According to ML-HSE06 hybrid DFT, ordered Ba0.5Sr0.5AgSF (P4mm) has a predicted least direct gap of 2.4 eV. According to ML-HSE06 hybrid DFT, La6NiAu4PdO18 (I4/mmm) has a net moment of 0.00 μB/atom. According to ML-r2SCAN meta-GGA, V2IrAs6 (P42/mnm) has a magnetisation of 0.00 T. According to ML-r2SCAN meta-GGA, Nb2VIr3Pt2Rh4 (P4/mmm) has a mean field temperature of 100 K.